Estimated by a model fitted to DFT

Cu (001) on top of GaN (11−20) by ML-r2SCAN+rVV10 (remark: this method failed its lab check) => interfacial cleavage energy 1.87 J/m2